Surrogate-model predictions for materials that may not exist.

At the ML-r²SCAN with HSE06 band edges level, HfZn2 on Si(111) (remark: this method failed a lab check) shows a Schottky barrier height for electrons of 0.37 eV.
At the ML-r²SCAN with HSE06 band edges level, a Nb5Si3 contact to AlSb (001) (remark: this method failed a lab check) shows a Schottky barrier height for electrons of 1.00 eV.
According to ML-r²SCAN with HSE06 band edges, a ZrMo2 contact to H-terminated diamond (111) (remark: this method failed a lab check) has a Schottky barrier height for electrons of 3.89 eV.
At the ML-r²SCAN with HSE06 band edges level, a LaCu2 contact to Si (110), with Ti segregated at the interface (remark: this method failed a lab check) shows a Schottky barrier height for electrons of 0.41 eV.
At the ML-r²SCAN with HSE06 band edges level, Mg5Ga2 on diamond(001) (remark: this method failed a lab check) shows a Schottky barrier height for electrons of 4.42 eV.
According to ML-r²SCAN with HSE06 band edges, a PdGa contact to InAlAs2 (110) (remark: this method failed a lab check) has a Schottky barrier height for electrons of 0.63 eV.
At the ML-r²SCAN with HSE06 band edges level, a PdSb2 contact to c-BN (001) (remark: this method failed a lab check) shows a Schottky barrier height for electrons of 3.15 eV.
According to ML-r²SCAN with HSE06 band edges, Hf2Pd on ZnO(000-1) (remark: this method failed a lab check) has a Schottky barrier height for electrons of -0.11 eV.
At the ML-r²SCAN with HSE06 band edges level, HfNi2Ga on β-Ga2O3(-201) (remark: this method failed a lab check) shows a Schottky barrier height for electrons of -0.22 eV.
At the ML-r²SCAN with HSE06 band edges level, a Hf4CuSi4 contact to ZnO (0001) (remark: this method failed a lab check) shows a Schottky barrier height for electrons of -0.90 eV.
According to ML-r²SCAN with HSE06 band edges, a Zr2Si contact to 4H-SiC (0001) (remark: this method failed a lab check) has a Schottky barrier height for electrons of 1.18 eV.
At the ML-r²SCAN with HSE06 band edges level, a NbNi3 contact to InAlP2 (001) (remark: this method failed a lab check) shows a Schottky barrier height for electrons of 1.10 eV.
At the ML-r²SCAN with HSE06 band edges level, a ScIr2 contact to CdZnTe2 (110) (remark: this method failed a lab check) shows a Schottky barrier height for electrons of 0.35 eV.
At the ML-r²SCAN with HSE06 band edges level, HfZn2 on Ge(110) (remark: this method failed a lab check) shows a Schottky barrier height for electrons of 0.47 eV.
According to ML-r²SCAN with HSE06 band edges, an Ag3In contact to Si (100), with Sc segregated at the interface (remark: this method failed a lab check) has a Schottky barrier height for electrons of 0.40 eV.
At the ML-r²SCAN with HSE06 band edges level, Cr3B4 on diamond(001) (remark: this method failed a lab check) shows a Schottky barrier height for electrons of 4.29 eV.
According to ML-r²SCAN with HSE06 band edges, a TaGe2 contact to ZnO (000-1) (remark: this method failed a lab check) has a Schottky barrier height for electrons of 0.27 eV.
According to ML-r²SCAN with HSE06 band edges, a NiP contact to In2AsP (110) (remark: this method failed a lab check) has a Schottky barrier height for electrons of -0.09 eV.
At the ML-r²SCAN with HSE06 band edges level, a Zr2Ga contact to H-terminated diamond (111) (remark: this method failed a lab check) shows a Schottky barrier height for electrons of 4.55 eV.
At the ML-r²SCAN with HSE06 band edges level, a Hf5Si3 contact to AlGaN2 (10-10) (remark: this method failed a lab check) shows a Schottky barrier height for electrons of 1.45 eV.
According to ML-r²SCAN with HSE06 band edges, a Pt3Sn contact to 3C-SiC (110) (remark: this method failed a lab check) has a Schottky barrier height for electrons of 0.61 eV.
According to ML-r²SCAN with HSE06 band edges, an YZn contact to AlGaAs2 (110) (remark: this method failed a lab check) has a Schottky barrier height for electrons of 0.67 eV.
According to ML-r²SCAN with HSE06 band edges, HfGa3 on AlP(110) (remark: this method failed a lab check) has a Schottky barrier height for electrons of 0.69 eV.
At the ML-r²SCAN with HSE06 band edges level, a HfRh contact to AlGaSb2 (001) (remark: this method failed a lab check) shows a Schottky barrier height for electrons of 0.42 eV.
At the ML-r²SCAN with HSE06 band edges level, ErAu2 on 6H-SiC(0001) (remark: this method failed a lab check; 4f levels left out) shows a Schottky barrier height for electrons of 1.24 eV.
According to ML-r²SCAN with HSE06 band edges, a Ti2Ga3 contact to CdSe (000-1) (remark: this method failed a lab check) has a Schottky barrier height for electrons of 0.13 eV.
At the ML-r²SCAN with HSE06 band edges level, a WNi4 contact to ZnO (10-10) (remark: this method failed a lab check) shows a Schottky barrier height for electrons of 0.05 eV.
At the ML-r²SCAN with HSE06 band edges level, a GdB6 contact to InAlP2 (110) (remark: this method failed a lab check; 4f levels left out) shows a Schottky barrier height for electrons of 0.81 eV.
At the ML-r²SCAN with HSE06 band edges level, a Zr3Si2 contact to AlGaN2 (0001) (remark: this method failed a lab check) shows a Schottky barrier height for electrons of 0.79 eV.
At the ML-r²SCAN with HSE06 band edges level, a NbSn2 contact to Si (100), with P segregated at the interface (remark: this method failed a lab check) shows a Schottky barrier height for electrons of 0.42 eV.
At the ML-r²SCAN with HSE06 band edges level, a LaRh3 contact to ZnO (0001) (remark: this method failed a lab check) shows a Schottky barrier height for electrons of -0.47 eV.
At the ML-r²SCAN with HSE06 band edges level, a PdGa contact to O-terminated diamond (100) (remark: this method failed a lab check) shows a Schottky barrier height for electrons of 3.49 eV.